Machine-learning estimates, not calculations

[ML-predicted r2SCAN+rVV10] CdS(0001)A [P6_3mc]/Sr2NI(0001) [R-3m] junction: ideal work of separation = 0.75 J m-2
[ML-predicted r2SCAN+rVV10] NbN(10-10) [P-6m2]/Co2AlSi2(01-11) [P-3m1] junction: ideal work of separation = 2.17 J m-2
[ML-predicted r2SCAN+rVV10] Nb3B4(101) [Immm]/NbN(10-10) [P-6m2] junction: ideal work of separation = 2.51 J m-2
[ML-predicted r2SCAN+rVV10] MoO2(100) [P2_1/c]/Ba3MgNb2O9(0001) [P-3m1] junction (remark: this method failed a lab check: work of separation): ideal work of separation = 1.42 J m-2
[ML-predicted r2SCAN+rVV10] NdAlO3(10-14) [R-3c]/Y2O3(110) [Ia-3] junction: ideal work of separation = 1.84 J m-2
[ML-predicted r2SCAN+rVV10] P-3m1 Co2AlSi2(01-11) on Pnma SrHfO3(101) (remark: this method failed a lab check: work of separation): ideal work of separation = 1.46 J m-2
[ML-predicted r2SCAN+rVV10] Ag2O3(010) [Fdd2]/ZnS(110) [F-43m] junction: ideal work of separation = 2.22 J m-2
[ML-predicted r2SCAN+rVV10] P63/mcm Zr5Al3C(0001) on Fm-3m ThO2(111) (remark: this method failed a lab check: work of separation): ideal work of separation = 1.66 J m-2
[ML-predicted r2SCAN+rVV10] RuAl(110) [Pm-3m]/Ba2Bi2O5(011) [P2_1/c] junction (remark: this method failed a lab check: work of separation): ideal work of separation = 1.4 J m-2
[ML-predicted r2SCAN+rVV10] CuAl(10-1) [C2/m]/ThNi2(10-10) [P6/mmm] junction: ideal work of separation = 4.33 J m-2
[ML-predicted r2SCAN+rVV10] TmIn3(100) [Pm-3m]/PbTe(100) [Fm-3m] junction (remark: this method failed a lab check: work of separation): ideal work of separation = 1.26 J m-2
[ML-predicted r2SCAN+rVV10] Pt2Ge3(100) [Pnma]/GeTe(11-20) [R3m] junction (remark: this method failed a lab check: work of separation): ideal work of separation = 1.51 J m-2
[ML-predicted r2SCAN+rVV10] B6P(0001) [R-3m]/AlN(10-10) [P6_3mc] junction: ideal work of separation = 3.57 J m-2
[ML-predicted r2SCAN+rVV10] Co2B(110) [I4/mcm]/Mo2N(101) [I4_1/amd] junction: ideal work of separation = 5.19 J m-2
[ML-predicted r2SCAN+rVV10] TiB2(0001) [P6/mmm]/GdAlO3(110) [Pnma] junction (remark: this method failed a lab check: work of separation): ideal work of separation = 2.78 J m-2
[ML-predicted r2SCAN+rVV10] TaRu(101) [P4/mmm]/Pd13Te3(111) [Fd-3m] junction: ideal work of separation = 4.05 J m-2